At 300 K, Cr₆S₁₁Sr has an ML-estimated highest zone-centre phonon frequency of 390 cm⁻¹.